Estimates for ideal, clean interfaces

Within ML-predicted r2SCAN+rVV10, Pnma NiSi(111) on Fm-3m Cs2TeCl6(110) (remark: this method failed a lab check: work of separation) is found to have a work of separation (WoS) of 0.7 J m-2. Pm$\bar{3}$m LaB$_{6}$(111) deposited on Pm$\bar{3}$m ScPd$_{3}$(111) was studied in ML-predicted r2SCAN+rVV10, where its work of separation (WoS) equals 3.5 J m-2. Within ML-predicted r2SCAN+rVV10, I4/mmm NbGa$_{3}$(101) deposited on Pnma YAlO$_{3}$(110) (remark: this method failed a lab check: work of separation) is found to have a work of separation (WoS) of 1.1 J m-2. Within ML-predicted r2SCAN+rVV10, the Ti-terminated Ti$_{5}$Si$_{3}$(10$\bar{1}$1)/Au(001) interface (remark: this method has passed no lab check, and failed one on pairs that react) is found to have an interfacial cleavage energy of 3.7 J m-2. I4/mcm CuAl$_{2}$(110) deposited on P$\bar{3}$m1 Ti$_{2}$O(10$\bar{1}$0) was studied in ML-predicted r2SCAN+rVV10, where its work of separation (WoS) equals 3.7 J m-2. I4/mmm La$_{2}$BiO$_{2}$(101) deposited on P6/mmm YSi$_{2}$(11$\bar{2}$0) was studied in ML-predicted r2SCAN+rVV10, where its work of separation (WoS) equals 1.2 J m-2. Within ML-predicted r2SCAN+rVV10, Im$\bar{3}$m Fe(100) deposited on Pnma Pd$_{3}$B(010) is found to have a work of separation (WoS) of 3.3 J m-2. Within ML-predicted r2SCAN+rVV10, P4/mmm TiAlN2(001) [rock salt (100)] on Fm-3m NaBr(100) (remark: this method failed a lab check: work of separation) is found to have a work of separation (WoS) of 0.6 J m-2. Within ML-predicted r2SCAN+rVV10, P63/mcm Hf5Ge3(10-10) on I4/mcm V5Si3(110) is found to have a work of separation (WoS) of 4.2 J m-2. I4/m Ti$_{4}$O$_{5}$(001) deposited on Fd$\bar{3}$m ScNi$_{2}$(100) was studied in ML-predicted r2SCAN+rVV10, where its work of separation (WoS) equals 3 J m-2. P$\bar{3}$m1 PtSe$_{2}$(0001) deposited on Pmn2$_{1}$ Cu$_{2}$CdSiS$_{4}$(010) was studied in ML-predicted r2SCAN+rVV10 (remark: this method failed a lab check: work of separation), where its work of separation (WoS) equals 0.4 J m-2. Within ML-predicted r2SCAN+rVV10, P42/mnm TaO2(101) on P-6m2 NbN(10-10) is found to have a work of separation (WoS) of 2.6 J m-2. P$\bar{3}$m1 ZrTe$_{2}$(0001) deposited on P6$_{3}$mc CdS(10$\bar{1}$0) was studied in ML-predicted r2SCAN+rVV10 (remark: this method failed a lab check: work of separation), where its work of separation (WoS) equals 0.3 J m-2. Within ML-predicted r2SCAN+rVV10, Cmcm ScGe(001) deposited on P4$_{2}$/nmc HfO$_{2}$(001) (remark: this method failed a lab check: work of separation) is found to have a work of separation (WoS) of 1.6 J m-2. R$\bar{3}$m NaN$_{3}$(01$\bar{1}$2) deposited on Pmc2$_{1}$ AlInN$_{2}$(100) [wurtzite (11-20)] was studied in ML-predicted r2SCAN+rVV10, where its work of separation (WoS) equals 0.7 J m-2. the BeAl$_{2}$O$_{4}$(100)/Ba(110) interface was studied in ML-predicted r2SCAN+rVV10 (remark: this method failed a lab check: a work of adhesion's change between two substrates), where its interfacial cleavage energy equals 2 J m-2. Within ML-predicted r2SCAN+rVV10, P6$_{3}$/mmc Zr$_{3}$Al$_{3}$C$_{5}$(0001) deposited on P6$_{3}$/mmc K$_{3}$P(10$\bar{1}$0) (remark: this method failed a lab check: work of separation) is found to have a work of separation (WoS) of 0.5 J m-2. Within ML-predicted r2SCAN+rVV10, P2$_{1}$/m ZrS$_{3}$(001) deposited on I$\bar{4}$2d CuGaS$_{2}$(110) is found to have a work of separation (WoS) of 0.3 J m-2. Fm$\bar{3}$m Co$_{2}$MnGa(110) deposited on P6/mmm ZrB$_{2}$(10$\bar{1}$1) was studied in ML-predicted r2SCAN+rVV10, where its work of separation (WoS) equals 3.9 J m-2. Within ML-predicted r2SCAN+rVV10, P-31m Ta2N(0001) on Fm-3m BaO(100) (remark: this method failed a lab check: work of separation) is found to have a work of separation (WoS) of 1.6 J m-2. Fm$\bar{3}$m PrH$_{2}$(111) deposited on Immm RbO(011) was studied in ML-predicted r2SCAN+rVV10 (remark: this method failed a lab check: work of separation), where its work of separation (WoS) equals 0.2 J m-2. F$\bar{4}$3m AlP(110) deposited on P$\bar{4}$m2 InGaP$_{2}$(112) [zincblende (110)] was studied in ML-predicted r2SCAN+rVV10, where its work of separation (WoS) equals 2.1 J m-2. Within ML-predicted r2SCAN+rVV10, P6/mmm NbAu$_{2}$(10$\bar{1}$0) deposited on P$\bar{3}$m1 CaO$_{2}$H$_{2}$(0001) (remark: this method failed a lab check: work of separation) is found to have a work of separation (WoS) of 1.6 J m-2. Pm$\bar{3}$m HoMg(100) deposited on P6$_{3}$mc MoN(10$\bar{1}$0) was studied in ML-predicted r2SCAN+rVV10, where its work of separation (WoS) equals 3.5 J m-2.